crystal & method & result \\
\hline
Zn$_{0.75}$Mg$_{0.25}$O/CdO heterojunction grown on Mg$_{0.1875}$Zn$_{0.8125}$O(10−10) & ML-HSE06+SOC & predicted band gap of Mg$_{0.25}$Zn$_{0.75}$O 3.07 eV \\
Zn0.375Mg0.625Se0.625Te0.375/In0.625Ga0.375As0.4375Sb0.5625 on In0.0625Ga0.9375Sb(110) & ML-HSE06+SOC & predicted band gap of Zn$_{0.375}$Mg$_{0.625}$Se$_{0.625}$Te$_{0.375}$ 2.20 eV \\
In0.9375Ga0.0625Sb/GaAs0.125Sb0.875 on InAs0.625P0.375(110) & ML-HSE06+SOC & predicted band gap of In$_{0.9375}$Ga$_{0.0625}$Sb 0.102 eV \\
Ga$_{0.4375}$Al$_{0.5625}$As/Ga$_{0.375}$Al$_{0.625}$P heterojunction grown on GaAs(001) & ML-HSE06+SOC & predicted band gap of Al$_{0.5625}$Ga$_{0.4375}$As 1.96 eV \\
GaSb$_{0.5}$As$_{0.5}$/InP heterojunction grown on In$_{0.9375}$Ga$_{0.0625}$P(001) & ML-HSE06+SOC & predicted band gap of GaAs$_{0.5}$Sb$_{0.5}$ 0.77 eV \\
Hg$_{0.1875}$Zn$_{0.8125}$S$_{0.25}$Se$_{0.75}$/ZnTe$_{0.1875}$Se$_{0.8125}$ heterojunction grown on GaAs(110) & ML-HSE06+SOC & predicted band gap of Hg$_{0.1875}$Zn$_{0.8125}$S$_{0.25}$Se$_{0.75}$ 1.83 eV \\
GaP$_{0.5}$As$_{0.5}$/Si heterojunction grown on GaAs(001) & ML-HSE06+SOC & predicted band gap of GaAs$_{0.5}$P$_{0.5}$ 1.67 eV \\
Ga$_{0.25}$In$_{0.75}$P/Al$_{0.9375}$In$_{0.0625}$As heterojunction grown on InAs(001) & ML-HSE06+SOC & predicted band gap of In$_{0.75}$Ga$_{0.25}$P 0.78 eV \\
Ge$_{0.90625}$Si$_{0.09375}$/HgSe heterojunction grown on Ge(110) & ML-HSE06+SOC & predicted band gap of Si$_{0.09375}$Ge$_{0.90625}$ 0.73 eV \\
Sn$_{0.09375}$Ge$_{0.90625}$/Ga$_{0.5625}$Al$_{0.4375}$As heterojunction grown on GaAs(001) & ML-HSE06+SOC & predicted band gap of Ge$_{0.90625}$Sn$_{0.09375}$ 0.398 eV \\
In0.0625Al0.75Ga0.1875Sb/MgSe on GaSb(110) & ML-HSE06+SOC & predicted band gap of In$_{0.0625}$Al$_{0.75}$Ga$_{0.1875}$Sb 1.29 eV \\
Hg$_{0.1875}$Zn$_{0.75}$Cd$_{0.0625}$Te/In$_{0.4375}$Al$_{0.5625}$As$_{0.4375}$P$_{0.5625}$ heterojunction grown on In$_{0.3125}$Ga$_{0.6875}$Sb(110) & ML-HSE06+SOC & predicted band gap of Hg$_{0.1875}$Zn$_{0.75}$Cd$_{0.0625}$Te 1.27 eV \\
In$_{0.3125}$Al$_{0.625}$Ga$_{0.0625}$P/Ga$_{0.625}$In$_{0.375}$As heterojunction grown on GaAs(001) & ML-HSE06+SOC & predicted band gap of In$_{0.3125}$Al$_{0.625}$Ga$_{0.0625}$P 2.08 eV \\
Ga$_{0.3125}$In$_{0.6875}$P/In$_{0.3125}$Ga$_{0.6875}$As$_{0.5625}$P$_{0.4375}$ heterojunction grown on GaAs(001) & ML-HSE06+SOC & predicted band gap of In$_{0.6875}$Ga$_{0.3125}$P 1.66 eV \\
In0.5625Ga0.4375As0.75Sb0.25/GaAs0.875Sb0.125 on GaSb(001) & ML-HSE06+SOC & predicted band gap of In$_{0.5625}$Ga$_{0.4375}$As$_{0.75}$Sb$_{0.25}$ 0.187 eV \\
GaAs/Zn$_{0.3125}$Mg$_{0.6875}$S$_{0.875}$Te$_{0.125}$ heterojunction grown on GaAs(001) & ML-HSE06+SOC & predicted band gap of GaAs 1.31 eV \\
Ga$_{0.4375}$In$_{0.5625}$As/InAs heterojunction grown on GaAs(001) & ML-HSE06+SOC & predicted band gap of In$_{0.5625}$Ga$_{0.4375}$As 0.69 eV \\
AlP$_{0.0625}$As$_{0.9375}$/Si heterojunction grown on GaAs(110) & ML-HSE06+SOC & predicted band gap of AlAs$_{0.9375}$P$_{0.0625}$ 1.92 eV \\
GaP/AlAs heterojunction grown on Si$_{0.25}$Ge$_{0.75}$(001) & ML-HSE06+SOC & predicted band gap of GaP 1.52 eV \\
Ga$_{0.5625}$Al$_{0.4375}$As/Hg$_{0.1875}$Zn$_{0.1875}$Mg$_{0.625}$S heterojunction grown on AlP(001) & ML-HSE06+SOC & predicted band gap of Al$_{0.4375}$Ga$_{0.5625}$As 1.69 eV \\
AlP$_{0.0625}$As$_{0.9375}$/Al$_{0.1875}$In$_{0.8125}$As heterojunction grown on GaSb(001) & ML-HSE06+SOC & predicted band gap of AlAs$_{0.9375}$P$_{0.0625}$ 1.04 eV \\
ZnO/In0.1875Al0.8125N on GaN(0001) & ML-HSE06+SOC & predicted band gap of ZnO 2.47 eV \\
GaSb/In0.1875Al0.5Ga0.3125As0.375P0.625 on GaAs(001) & ML-HSE06+SOC & predicted band gap of GaSb 0.466 eV \\
In0.125Al0.0625Ga0.8125As/Cd0.6875Mg0.3125S0.75Te0.25 on InP(001) & ML-HSE06+SOC & predicted band gap of In$_{0.125}$Al$_{0.0625}$Ga$_{0.8125}$As 0.74 eV \\